crystal	symmetry	case	theory	remark	result
cubic Cu3Au(100)/hexagonal GaN(10-10) interface	-	-	ML-r²SCAN+rVV10 with HSE06 band edges	this method failed a lab check	n-type Schottky barrier 1.41 eV
GaN/In0.125Al0.5625Ga0.3125N heterojunction (substrate: ZnO(0001))	-	-	ML-HSE06+SOC	this method failed a lab check	valence band offset ΔE_v (positive if lower in In0.125Al0.5625Ga0.3125N) 0.24 eV
NaTa0.25Sb0.75O3/PbTiO3 heterojunction (substrate: BaSn0.5Ge0.5O3(001))	-	-	an ML model of a dielectric-dependent hybrid+SOC	this method failed a lab check	conduction band offset ΔE_c (positive if lower in NaTa0.25Sb0.75O3) 0.31 eV
Mg6AgGa	I4/mmm	-	ML-r2SCAN meta-GGA	-	resistivity ρ at 300 K 7.8 uOhm cm
amorphous La65Te35 oxide	-	-	ML-r²SCAN+rVV10	a learned potential made the glass	formation energy E_f -2.76 eV/atom
Li2Y2Ta2Si2O13	P63/mmc	interstitial Si	ML-HSE06 hybrid DFT	further charges may be stable	(0/+1) charge transition level above the VBM 4.68 eV
C8H8Ag2N6O7Se	Cc	-	ML-r²SCAN+rVV10	-	effective mass of electrons 7.5 m₀
LaNb4S8	C2/m	-	ML-r2SCAN meta-GGA	-	rigidity modulus 39.3 GPa
BaCaLu6O24Sr4Y6	P-6	-	ML-HSE06 hybrid DFT	-	optical dielectric constant 3.68
P4/nmm LaOCl(001) on Pbam PbZrO3(011)	-	-	ML-r²SCAN+rVV10 with HSE06 band edges	-	valence band offset ΔE_v (positive if lower in PbZrO3) -1.24 eV
Al3Sc(111)–X1 oxyorthosilicate-type La2SiO5(−101) interface	-	-	ML-r²SCAN+rVV10	this method failed a lab check	work of separation (WoS) 1.03 J/m2
InP/In0.4375Al0.125Ga0.4375P heterojunction (substrate: InAs(110))	-	-	ML-HSE06+SOC	this method failed a lab check	valence band offset ΔE_v (positive if lower in In0.4375Al0.125Ga0.4375P) -0.17 eV
P21/c Ba3As14(010) on P63/mmc WSe2(0001)	-	-	ML-r²SCAN+rVV10 with HSE06 band edges	-	valence band offset ΔE_v (positive if lower in WSe2) -0.24 eV
InAs0.9375P0.0625/AlSb on AlAs0.25Sb0.75(001)	-	-	ML-HSE06+SOC	this method failed a lab check	valence band offset ΔE_v (positive if lower in AlSb) -0.29 eV
Al0.125Ga0.875Sb/InP heterojunction (substrate: InAs(001))	-	-	ML-HSE06+SOC	this method failed a lab check	conduction band offset ΔE_c (positive if lower in Al0.125Ga0.875Sb) -0.55 eV
Bi9Br23Mo2Se5	P21	-	ML-r²SCAN+rVV10	-	effective mass (holes) 8.6 m₀